Estimated by a model fitted to DFT

Within estimated r2SCAN+rVV10, cubic thallium chloride (100)/hexagonal zinc oxide (10-10) is found to have a work of separation of 0.45 J/m². Within estimated r2SCAN+rVV10, tetragonal tantalum phosphide (101)/orthorhombic CsCuO (110) (remark: this method failed a lab check: work of separation) is found to have a work of separation of 0.75 J/m². Within estimated r2SCAN+rVV10, hexagonal cobalt (10-11)/trigonal CaCd<sub>2</sub>Sb<sub>2</sub> (10-11) (remark: this method failed a lab check: work of separation) is found to have a work of separation of 1.73 J/m². Within estimated r2SCAN+rVV10, orthorhombic molybdenum digermanide (101)/tetragonal hafnium oxide (100) (remark: this method failed a lab check: work of separation) is found to have a work of separation of 1.53 J/m². P63/mmc Nb2GaC(0001) on P63/mmc CaIn2P2(0001) was studied in estimated r2SCAN+rVV10 (remark: this method failed a lab check: work of separation), where its work of separation equals 2.91 J/m². Within estimated r2SCAN+rVV10, the B-terminated magnesium diboride (10−14)–vanadium (110) interface (remark: this method has passed no lab check, and failed one on pairs that react) is found to have a work of separation of 3.51 J/m². trigonal titanium ditelluride (0001)/cubic NbRh<sub>3</sub> (100) was studied in estimated r2SCAN+rVV10, where its work of separation equals 1.95 J/m². Pm-3n V3Sn(100) on P-3m1 La2O2S(0001) was studied in estimated r2SCAN+rVV10 (remark: this method failed a lab check: work of separation), where its work of separation equals 1.56 J/m².